# Neural-network predictions for possibly hypothetical materials (not calculations)

CuGa2 on diamond(111) was studied in ML-r2SCAN with HSE06 band edges (remark: this method failed a lab check), where its barrier height Φ_Bn equals 4.36 eV. Within ML-r2SCAN with HSE06 band edges, Mo₂B deposited on AlGaN₂ (0001) (remark: this method failed a lab check) is found to have a barrier height Φ_Bn of 1.48 eV. ErH2 on BeTe(001) was studied in ML-r2SCAN with HSE06 band edges (remark: this method failed a lab check; 4f levels left out), where its barrier height Φ_Bn equals 1.07 eV. Within ML-r2SCAN with HSE06 band edges, CaAu5 on ZnO(0001) (remark: this method failed a lab check) is found to have a barrier height Φ_Bn of -0.16 eV.